Learned estimates of DFT results:

According to ML-r2SCAN, Sc4Si2C (space group Pbam, No. 55) has a shear modulus of 64 GPa.
According to ML-r2SCAN+U, Li3Ba2Al3O8 (space group P2/c) has a shear modulus of 50 GPa.
At the ML-r2SCAN level, Hf6Ni14SbAs2 (space group Fmm2, No. 42) shows a shear modulus of 69 GPa.
At the ML-r2SCAN+U level, Ni4O(AsO4)2 (space group P21/c, No. 14) shows a shear modulus of 64 GPa.
According to ML-PBEsol, Tm4AsTe3 (space group Cmmm, No. 65) has a shear modulus of 39 GPa.
At the ML-r2SCAN level, TaRu6Mg5 (space group Cmmm, No. 65) shows a shear modulus of 68 GPa.
At the ML-r2SCAN level, YScRhZn (space group F-43m, No. 216) shows a shear modulus of 34 GPa.
At the ML-r2SCAN level, NaMn2Ge3 (space group Cmcm, No. 63) shows a shear modulus of 32 GPa.
At the ML-r2SCAN level, CaRhPtGa2 (space group I-4m2) shows a shear modulus of 45 GPa.
According to ML-r2SCAN, La2Mg4Be8AgPt6 (space group R-3m, No. 166) has a shear modulus of 48 GPa.
According to ML-r2SCAN+rVV10, Mg2Bi3Sb2SeF17 (space group Pnnm, No. 58) has a shear modulus of 26 GPa.
According to ML-r2SCAN, ZrScAl2Co2Ge5 (space group P-1, No. 2) has a shear modulus of 71 GPa.